Surrogate-model predictions for known or invented materials (not first-principles results):

With ML-DFT-HSE06, we obtain for Cd2 O10 Sr2 Zr3 (331) [Fm3̄m] (from the bulk band edges) an ionization potential of 6.12 eV. With ML-DFT-r2SCAN, we obtain for F1 O1 Tm1 (001) [P4/nmm] (from the bulk band edges) (remark: 4f levels left out) an ionization potential of 7.89 eV. With ML-r²SCAN+rVV10 with HSE06 band edges, we obtain for TiO₂(112) [I4₁/amd] grown on RbLuO₂(101̄4) a valence offset (film less substrate) of -1.56 eV. With ML-DFT-r2SCAN, we obtain for the (101) surface of RuRh [P4/mmm] a surface energy of 2.48 J/m². With ML-r²SCAN+U and HSE06, we obtain for Mg1 Ni3 O4 [P1] a static permittivity of 11.1. Calculations on amorphous Sn₀.₆₇In₀.₁₅Ge₀.₁Si₀.₀₈O₁.₉₃ with ML-r²SCAN with HSE06's shift (remark: a learned potential made the glass; this method failed a lab check) yield an estimated Tauc gap of 2.46 eV. Calculations on the interface between Cu₃Au(111) and VN(110) (rock salt type) with ML-r²SCAN+rVV10 (remark: this method failed a lab check) yield a work of separation of 2.61 J/m². With ML-r²SCAN+U, we obtain for the V_Mg× defect in ordered Mg₀.₈₇₅Zn₀.₁₂₅O [P4/mmm] (at the Mg-rich extreme) a defect formation energy of 8.04 eV. Calculations on ErSb on Si(110) with ML-r²SCAN with HSE06 band edges (remark: this method failed a lab check; 4f levels left out) yield an electron barrier of 0.57 eV. Calculations on amorphous Te₀.₅₃Ge₀.₂₉Se₀.₁₄Sb₀.₀₄ with ML-r²SCAN+rVV10 (remark: a learned potential made the glass) yield a Young's modulus of 20.7 GPa. With ML-DFT-r2SCAN, we obtain for Li10 Pb2 S20 Si3 Sr5 [P3̄1c] a static permittivity of 13.5. With ML-r²SCAN, quasi-harmonic to first order, we obtain for Al3V2Fe3B9W3 [P-42m] a mean linear thermal expansion at 300 K by r2SCAN of 6.5 10⁻⁶/K. Calculations on Hg1 Se1 (211) [Pnma] (from the bulk band edges) with ML-DFT-HSE06 yield an ionization potential of 5.86 eV. Calculations on Ba₂MgWO₆(110) with a FeCo(110) overlayer with ML-r²SCAN+rVV10 (remark: this method failed a lab check) yield a work of separation of 1.37 J/m². Calculations on Au2 Hf1 O5 [P6₃/m] with ML-DFT-HSE06 yield an energy of formation of -1.28 eV per atom. With ML-DFT-r2SCAN, we obtain for Ca4 Hg8 O24 S3 Se1 [P1̄] a hole mass of 3.8 m_e.